Learned estimates of DFT results for known or invented materials:

ML-r2SCAN+rVV10 run on monolayer GeS on Ag(100) finished: unrelaxed separation energy per unit area = 0.8 J/m2
ML-r²SCAN run on K2Sn2Ge2S7 (space group Pm) finished: effective mass (holes) = 1.1 m0